Formula  Space group  Theory  Sunlight absorbed by an opaque piece [%]
tetragonal Sc-Ni-Ag compound Sc₂NiAg  P4/mmm, no. 123  ML-DFT (r2SCAN)  40.5
cubic Ti-Os-Be compound TiOs₂Be  Fm-3m, no. 225  ML-DFT (r2SCAN)  34.8